Predictions of a model fitted to DFT (not first-principles results).

Crystal	Space group	Method	Estimated energy band gap [eV]
tetragonal W3Ir4Mg2O22	I4/mmm	ML-HSE06 hybrid DFT	0.00
orthorhombic YbCl2	Pbca	ML-DD-RSH-CAM with spin-orbit coupling	5.06
orthorhombic Cu5Li3Na2Si5S15	Cmc2_1	ML-HSE06 hybrid DFT	3.26
GeNbTe4	Cmc21	ML-HSE06 hybrid DFT	0.11
tetragonal SnInNaSe4	I-4	ML-HSE06 hybrid DFT	2.48
orthorhombic NiGeSe	Pca2_1	ML-HSE06 hybrid DFT	0.06
monoclinic PtZnNa2O6	P2_1/c	ML-HSE06 hybrid DFT	0.03
tetragonal MoZr2B2	P4/mbm	ML-HSE06 hybrid DFT	0.00
triclinic Ge9Se16F4	P1	ML-HSE06 hybrid DFT	2.40
orthorhombic RhCuLa2O6	Imm2	ML-HSE06 hybrid DFT	0.54
triclinic TiGeO2	P-1	ML-HSE06 hybrid DFT	0.00
tetragonal NbWCrO6	P4_2nm	ML-HSE06 hybrid DFT	1.10